Tc6Ir3Pd3Pt6Rh2 (space group P4/mmm); ML-r²SCAN; plasmonic quality factor −ε1/ε2 at 633 nm: 0.61
Rb3TlBe2F8 (space group P-3m1); ML-r²SCAN; in-plane electron effective mass m*ab: 1.29 m₀